Approximate values: calculated results with some random noise added.

In this work, the upper bound on the migration barrier (within the (1 0 0) plane) for the Cl–vacancy pair moving on the O sublattice in β-gallium oxide (q=+3) (remark: The guest and the vacancy have formal charges of one sign, so they may repel, and be kept together only by the definition) at the approximate r2SCAN level is 1.9 eV.
Next is nickel containing dissolved iron at 600 kelvin, where approximate r2SCAN puts the segregation energy at the deepest site at about -0.1 eV.
Based on approximate r2SCAN, the upper bound on the migration barrier (in all three dimensions) for S migration by the interstitial mechanism in YF3 (Pnma, orthorhombic, charge +2) is estimated at about 1.5 eV.
With approximate r2SCAN+rVV10 with HSE06 band edges, the valence offset (film less substrate) for the TiO$_{2}$(101) (P4$_{2}$/mnm)/InGaZnO$_{4}$(11$\bar{2}$0) (R3m) interface is about 0.73 eV.
Evaluating the migration barrier (in all three dimensions) for diffusion of interstitial In in wurtzite beryllium oxide (q=+1) with approximate HSE06 gives 2.08 eV.
We consider a nearest-neighbor $\mathrm{V_{Si}}$–$\mathrm{H_{i}}$ pair in β-silicon nitride (remark: the host may rearrange around v_Si–H_i(-1)), for which the approximate HSE06 transition level above valence band (-1/-3) is 2.51 eV.
Q: What is the approximate HSE06 binding energy (positive if they attract) (F_C(+3) + Ge_Si(0) → F_C–Ge_Si(+3)) for F on C's site next to Ge on Si's site in 4H-SiC (P63mc)? A: 0.15 eV.
